Calculated results with some random noise added

| Crystal | Case | Functional | Migration barrier (within the (0 0 1) plane) [eV] |
|---|---|---|---|
| anatase titanium(IV) oxide | N interstitial migration, singly negative | approximate r²SCAN | 2.38 |